Estimates, from a fitted model

Table. ML-estimated fundamental gap [electron volts].
Ca₃Al₀.₂₅Bi₁.₇₅Te₆: 0.70
InS0.94O0.06: 1.9
SeI₄: 1.2
Ho₁₀Dy₉Se₂₇: 1.6
monoclinic MoSn₃O₆ (C2/c): 2.3
Cu₀.₉Li₀.₁BiS₂: 0.9
CsBiTe2: 0.54
PbCu₂SiSe₄: 1.6
Co0.97Ni0.03F2: 5.5
LaAgCl₄: 5.0
CsCl₀.₉₄F₀.₀₆: 8.1
Ba₂Zn₀.₂B₂Se₀.₂S₅: 3.3
Sr₃Y₀.₉₂In₀.₀₈RhO₆: 2.6
WSe₁.₈₄Te₀.₁₆: 1.5
NaSr₂Nb₃O₁₀: 3.5
CsDyHgTe₃: 1.7
EuErCu₀.₉₂Ag₀.₀₈S₃: 2.0
Cu₃S₄Cr: 0.77
Sr₃HoRu₂O₉: 0.9
Ba₂BeTeO₆: 3.9
PtIn₂S₄: 1.5
GeZn₂SnAs₄: 0.9
EuAg₂SnSe₄: 1.5
Bi₀.₉₈Sc₀.₀₂IO: 1.8